These calculated values have been blurred a little, so none is exact

{"compound": "hexagonal GaN", "system": "nearest-neighbor pair of a S_N substitution and As on the N site", "method": "approximate HSE06", "binding energy evaluated at the valence band's top [eV]": -0.31}